Surrogate-model predictions

1. cubic ZnTe in F4̄3m, migration of the F_Te–v_Te pair, zinc-blende, q=+3: estimated HSE06 hybrid DFT migration barrier 1.38 eV
2. tetragonal ZrO₂ in P4₂/nmc, Lu diffusing interstitially, tetragonal, q=+3: estimated r2SCAN meta-GGA migration barrier 2.3 eV
3. tetragonal GeO₂ in P4₂/mnm, Pd diffusing interstitially, rutile, q=+2: ML-r2SCAN meta-GGA migration barrier 1.01 eV
4. cubic Y₃Al₅O₁₂ in Ia3̄d, migration of the Cl_O–v_O pair, garnet, q=+3: ML-estimated HSE06 hybrid DFT migration barrier 1.89 eV
5. GaP in F-43m, F migration by the vacancy mechanism, zinc-blende, on P's site, paired with a vacancy of P, charge +1: ML-r2SCAN meta-GGA migration barrier 2.62 eV
6. tetragonal TiO₂ in P4₂/mnm, Mo diffusing interstitially, rutile, q=+3: ML-estimated HSE06 hybrid DFT migration barrier 1.82 eV
7. cubic CdTe in F4̄3m, migration of the Cu_Cd–v_Cd pair, zinc-blende, q=-2: estimated r2SCAN meta-GGA migration barrier 1.27 eV
8. cubic TiC in Fm3̄m, migration of the Ge_C–v_C pair, rock-salt: ML-predicted r2SCAN meta-GGA migration barrier 4.46 eV
9. Ga2O3 in C2/m, Au migration by the interstitial mechanism, β-phase, charge +3: ML-predicted HSE06 hybrid DFT migration barrier 1.21 eV
10. cubic Sc₂O₃ in Ia3̄, migration of the Fe_Sc–v_Sc pair, bixbyite, q=-4: ML-HSE06 hybrid DFT migration barrier 2.22 eV
11. hexagonal AlN in P6₃mc, Pt diffusing interstitially, wurtzite, q=+2: ML-r2SCAN meta-GGA migration barrier 1.65 eV
12. monoclinic Al₂O₃ in C2/m, Pd diffusing interstitially, θ-phase, q=+1: ML-estimated r2SCAN meta-GGA migration barrier 0.33 eV
13. hexagonal SiC in P6₃mc, Sn diffusing interstitially, 4H, q=+4: ML-HSE06 hybrid DFT migration barrier 3.7 eV
14. hexagonal WSe₂ in P6₃/mmc, Cr diffusing interstitially, bulk 2H, q=+3: estimated r2SCAN meta-GGA migration barrier 1.4 eV
15. cubic AlAs in F4̄3m, vanadium diffusing interstitially, zinc-blende, q=+2: surrogate HSE06 hybrid DFT migration barrier 1.65 eV
16. hexagonal ZnO in P6₃mc, Sr diffusing interstitially, wurtzite, q=+2: estimated r2SCAN meta-GGA migration barrier 0.81 eV